Rough figures, taken from calculations and perturbed at random

We ran approximate HSE06 on interstitial vanadium diffusion in Al2O3 in C2/m (θ-phase, +2 charge state, unpaired electrons: 3) (remark: r2SCAN's barrier changed by +0.36 eV from the smaller supercell to the larger, so it may not be converged in the cell's size; By the program's test, r2SCAN's top is a crossing of two electronic states, and not a smooth saddle) and found that its migration barrier (along [0 1 0]) is 0.34 eV.

We ran approximate r2SCAN on interstitial Ge diffusion in TaLiO3 in R3c (rhombohedral, +4 charge state) and found that its migration barrier (in all three dimensions) is 3.21 eV.

We ran approximate HSE06 on S migration by the interstitial mechanism in AlAs in F-43m (zinc-blende, charge 0) and found that its migration barrier (in all three dimensions) is 0.83 eV.

When V_C-mediated In_C diffusion in C in Fd-3m (diamond-cubic, +1 charge state) is calculated with approximate r2SCAN (remark: At the highest saddle the closed shell isn't the lowest electronic state), the migration barrier (in all three dimensions) is 11.38 eV.

We ran approximate HSE06 on Cr migration by the interstitial mechanism in CaF2 in Fm-3m (fluorite-type, charge +1, unpaired electrons: 5) (remark: r2SCAN's barrier changed by -0.31 eV from the smaller supercell to the larger, so it may not be converged in the cell's size) and found that its migration barrier (in all three dimensions) is 1.61 eV.

We ran approximate HSE06 on N migration by the interstitial mechanism in HfO2 in P21/c (monoclinic, charge -3) (remark: The r2SCAN search in 96 sites also met a path whose top is at only about 1.3 eV) and found that its migration barrier (within the (1 0 0) plane) is 2.95 eV.

When interstitial Ar diffusion in BeO in P63mc (wurtzite, neutral) is calculated with approximate r2SCAN, the migration barrier (in all three dimensions) is 1.26 eV.

When interstitial Ta diffusion in WS2 in P63/mmc (bulk 2H, neutral, unpaired electrons: 5) is calculated with approximate r2SCAN (remark: If the spin changes on the way, to 1 unpaired electrons, the barrier in r2SCAN could be as low as 1.19 eV; If the spin changes on the way, to 1 unpaired electrons, the barrier in HSE06 could be as low as 1.63 eV; If the spin changes on the way, to 3 unpaired electrons, the barrier in r2SCAN could be as low as 1.25 eV; If the spin changes on the way, to 3 unpaired electrons, the barrier in HSE06 could be as low as 1.65 eV), the migration barrier (within the (0 0 1) plane) is 1.94 eV.

When Br migration by the interstitial mechanism in TiO2 in P42/mnm (rutile, charge +1) is calculated with approximate HSE06, the migration barrier (in all three dimensions) is 0.49 eV.

When interstitial Be diffusion in Ga2O3 in C2/m (β-phase, +2 charge state) is calculated with approximate r2SCAN, the migration barrier (along [0 1 0]) is 1.06 eV.

When Zr migration by the interstitial mechanism in Si in Fd-3m (diamond-cubic, charge 0, unpaired electrons: 2) is calculated with approximate r2SCAN (remark: At the lowest form or the saddle a carrier is only weakly bound, and spreads over much of the supercell), the migration barrier (in all three dimensions) is 2.61 eV.

When V_Mo-mediated Pd_Mo diffusion in Mo in Im-3m (bcc) is calculated with approximate r2SCAN, the migration barrier (in all three dimensions) is 1.92 eV.